Estimates for ideal, clean interfaces

formula & theory & remark & W_sep [J/m2] \\
\hline
F-43m BeSe(100) on I23 Bi12GeO20(100) & surrogate r²SCAN+rVV10 & - & 1.6 \\
hexagonal palladium silicide (0001) covered by orthorhombic iridium monosilicide (010) & surrogate r²SCAN+rVV10 & - & 3.2 \\
Pm-3m YMg(110) on P-62m TaN(11-20) & surrogate r²SCAN+rVV10 & - & 3.3 \\
tetragonal PdHg(101) covered by orthorhombic ZrPtGe(100) & surrogate r²SCAN+rVV10 & - & 3.1 \\
tetragonal scandium phosphate (110) covered by tetragonal TiAlN₂(001) [rock salt (100)] & surrogate r²SCAN+rVV10 & this method failed a lab check: work of separation & 1.3 \\
orthorhombic diniobium carbide (100) covered by fcc rhodium(111) & surrogate r²SCAN+rVV10 & - & 4.4 \\
Pm-3m TiRe(100) on P42/mnm MgSb2O6(100) & surrogate r²SCAN+rVV10 & this method failed a lab check: work of separation & 4.2 \\
tetragonal silver pertechnetate (001) covered by bcc potassium(110) & surrogate r²SCAN+rVV10 & this method failed a lab check: work of separation & 1.3 \\
C2/m CoGe(110) on Fm-3m Al(110) & surrogate r²SCAN+rVV10 & - & 3 \\
rhombohedral RbLaO₂(0001) covered by trigonal CaZn₂As₂(101̄1) & surrogate r²SCAN+rVV10 & - & 0.2 \\
α-V₃S(110) covered by cubic Mo₃Ge(100) & surrogate r²SCAN+rVV10 & - & 3.7 \\
γ′-Cu₃Al(100) covered by MoSi2-type TaNi₂(110) & surrogate r²SCAN+rVV10 & - & 4.1 \\